- gallium(010)/cadmium fluoride (111) interface: ML-r2SCAN+rVV10 (remark: this method failed a lab check) ideal work of separation 0.7 J m⁻²
- Cu3Au(111)/barium oxide (001) interface: ML-r2SCAN+rVV10 (remark: this method failed a lab check) ideal work of separation 0.8 J m⁻²
- strontium(111)/MoSi-terminated trimolybdenum silicide (001) interface: ML-r2SCAN+rVV10 (remark: this method failed a lab check) ideal work of separation 2.0 J m⁻²
- platinum(001)/niobium disilicide (0001) interface: ML-r2SCAN+rVV10 (remark: this method failed a lab check) ideal work of separation 5.3 J m⁻²
- Co(0001) on In2O3(0001) (corundum structure): ML-r2SCAN+rVV10 (remark: this method failed a lab check) ideal work of separation 1.4 J m⁻²
- vanadium(110)/ruthenium dioxide (101) interface: ML-r2SCAN+rVV10 (remark: this method failed a lab check) ideal work of separation 5.6 J m⁻²
- Tl(0001) on CaTiO3(001) (orthorhombic perovskite structure): ML-r2SCAN+rVV10 (remark: this method failed a lab check) ideal work of separation 0.5 J m⁻²
- Pt(001) on LaOBr(001) (matlockite structure): ML-r2SCAN+rVV10 (remark: this method failed a lab check) ideal work of separation 0.6 J m⁻²